# Neural-network predictions for known or invented materials

With ML-r2SCAN, we obtain for the (010) surface plane of SrAlB3O7 in Cmme a surface energy γ of 1.17 J/m2. With ML-r2SCAN+rVV10, we obtain for the (100) surface plane of Os2GeO5 in C2/c a surface energy γ of 1.29 J/m2. With ML-r2SCAN, we obtain for the (011) surface plane of GeNb5WSeS6 in Pm a surface energy γ of 0.75 J/m2. With ML-r2SCAN, we obtain for the (11-20) surface plane of Y2Sc in R3m a surface energy γ of 1.09 J/m2. Calculations on the (11-20) surface of Mg3SeO6 in R-3 with ML-r2SCAN yield a surface energy γ of 1.26 J/m2. With ML-r2SCAN+rVV10, we obtain for the (111) surface of Na2PdBr6 in P21/c a surface energy γ of 0.24 J/m2. With ML-r2SCAN, we obtain for the (11-3) surface plane of Be27Cd8SnTe36 in Pm a surface energy γ of 0.32 J/m2. With ML-r2SCAN, we obtain for the (11-23) surface plane of Sm2Rh3Zn in R-3m a surface energy γ of 1.54 J/m2. With ML-r2SCAN, we obtain for the (100) surface of CuTiO3 in C2/m a surface energy γ of 0.63 J/m2. With ML-r2SCAN, we obtain for the (0001) surface plane of Nb4SnB2P in P-6m2 a surface energy γ of 2.00 J/m2. With ML-r2SCAN+rVV10, we obtain for the (110) surface plane of ordered InSb0.125P0.875 in F-43m a surface energy γ of 0.72 J/m2. Calculations on the (210) surface plane of SrYSi2O6 in Pmn21 with ML-r2SCAN yield a surface energy γ of 0.78 J/m2. Calculations on the (001) surface of Pt7Ca3 in Amm2 with ML-r2SCAN yield a surface energy γ of 1.34 J/m2. Calculations on the (01-12) surface of CaNbO3 in R3c with ML-r2SCAN yield a surface energy γ of 1.23 J/m2. Calculations on the (0001) surface of Bi2GeS4 in R3m with ML-r2SCAN+rVV10 yield a surface energy γ of 0.15 J/m2. With ML-r2SCAN, we obtain for the (10-2) surface plane of MnSi2Ge4 in Pc a surface energy γ of 1.03 J/m2.